A fitted model's guesses for materials that may not exist (not first-principles results).

hexagonal MoTe2 (0001)/NbRuSb (110), coincidence cell 2 by ML-r2SCAN+rVV10 (remark: this method failed a lab check) => separation work 0.9 J m-2
CoGa3/Si (111) Schottky junction, with interfacial Y by ML-r2SCAN with HSE06 band edges (remark: this method failed a lab check) => n-type Schottky barrier 0.3 eV
InN2Ta [P6_3/mmc] by ML-r2SCAN meta-GGA => K_0 204 GPa
Cu4GaZr5 [P-1] by ML-r2SCAN meta-GGA => ħω_p 2.4 eV
ErAs (100) contact on BaSnO3 (100), coincidence cell 3 by ML-r2SCAN+rVV10 with HSE06 band edges (remark: this method failed a lab check; 4f levels left out) => n-type Schottky barrier -0.5 eV
HgZn3O4 [Pmn21], Ag on Zn's site by an ML model of the study of a defect (r2SCAN, against HSE06's band edges) (remark: further charges may be stable) => energy of formation of the defect with the Fermi energy at the gap centre, in the growth limit that favours it 2.1 eV
MgAl2SiO6 [R3] by ML-r2SCAN meta-GGA => electron effective mass m* 0.4 mₑ
KTaxNb1−xO3 (x = 0.5)/NaxAg1−xTaO3 (x = 0.5) heterojunction grown on Ca0.5Pb0.5Zr0.5Hf0.5O3(001) by an ML model of a dielectric-dependent hybrid + spin-orbit coupling (remark: this method failed a lab check) => VBO (KTa0.5Nb0.5O3 − Na0.5Ag0.5TaO3) -0.2 eV
ordered Zn0.125Cd0.875Te [F-43m], Cd diffusion via vacancies, ion charge: 2, path: the easiest by ML-r2SCAN+rVV10 on a learned potential's paths => migration energy ΔE_m 1.0 eV
PtTi2Se6 [C2/m] by ML-r2SCAN+rVV10 => formation energy -1.0 eV per atom
Te2Tl [P-3m1], (01-12) slab by ML-rev-vdW-DF2 => electron work function 4.6 eV
monolayer MoSSe (Se side down) on Ta2Se by ML-r2SCAN+rVV10 with HSE06 band edges (remark: this method failed a lab check) => n-type Schottky barrier 0.4 eV
Cu4Ga9Na3O24 [P2_1/m] by ML-r2SCAN and HSE06 => static k value 13
AgLa5Te8 [I-4] by ML-r2SCAN+rVV10 => K_0 52 GPa
InGaN2 (010) [wurtzite (10-10)] deposited on ScPO4 (110) by ML-r2SCAN+rVV10 with HSE06 band edges => VBO (InGaN2 − ScPO4) 2.9 eV
P63/mmc MoTe2(0001) on I41/amd BaFe2O2(100) by ML-r2SCAN+rVV10 (remark: this method failed a lab check) => separation work 0.7 J m-2